# Learned estimates of DFT results

- P63/mcm Zr5Al3C(0001) on R-3m La2GeI2(0001): ML-r²SCAN+rVV10 with HSE06 band edges (remark: this method failed a lab check) n-type Schottky barrier height -0.09 eV
- Ba3Hf4AlZn3Ge10 (P31m), (10-12)-oriented surface: ML-r2SCAN meta-GGA workfunction 3.73 eV
- amorphous (La0.75B0.25)2O3: ML-r²SCAN+rVV10 (remark: a learned potential made the glass) dens. 5.73 g/cc
- Zr4Ga2Sb6Au15 (C2/m), (001)-oriented surface: ML-RPBE DFT-RPBE adsorption energy E_ads of H 0.18 eV